Estimates for ideal, clean interfaces

1. tetragonal HfH2 (101) with a cubic Au (100) overlayer: estimated r2SCAN+rVV10 ideal work of separation 2.88 J/m²